Rough figures, taken from calculations and perturbed at random

Task: estimate the approximate HSE06 result for a defect pair of Hf-site Sr and O-site N in monoclinic HfO2 (remark: N_O–Sr_Hf(0) has rearranged away from the named sites; the host may rearrange around N_O–Sr_Hf(0)).
Answer: binding energy Eb (isolated defects minus complex) for N_{O} (q = +2) + Sr_{Hf} (q = -2) -> (N_{O}–Sr_{Hf}) (q = 0) 1.57 eV

Q: What does approximate HSE06 give for Mg on Si's site next to interstitial F in 4H-SiC (P63mc)?
A: The (−1/−3) defect level below the bottom of the conduction band is 1.17 eV.

Q: What does approximate HSE06 give for a defect pair of As-site C and As-site C in zinc blende GaAs (F-43m, #216)?
A: The binding energy Eb (isolated defects minus complex) for neutral pair from neutral constituents is -0.18 eV.

Task: estimate the approximate HSE06 result for a defect pair of Si-site P and Si-site As in quartz (SiO2) (P3221, #154) (remark: the host may rearrange around As_Si–P_Si(0); the host may rearrange around As_Si–P_Si(-2)).
Answer: (0/−2) defect level above the top of the valence band 6.63 eV

Task: estimate the approximate HSE06 result for Ag diffusing interstitially in wurtzite GaN (P63mc, #186) (q = +1).
Answer: migration energy for two-dimensional diffusion in the (0 0 1) plane 0.02 eV

Task: estimate the approximate HSE06 result for a defect pair of Hf-site Ti and Hf-site Ga in ordered Hf0.5Zr0.5O2 (Pc, #7) (ordered alloy structure).
Answer: (−2/−3) defect level above the top of the valence band 5.35 eV

Q: What does approximate HSE06 give for a defect pair of Al-site Mg and Al-site Ca in wurtzite AlN?
A: The (−1/−2) defect level above the top of the valence band is 1.85 eV.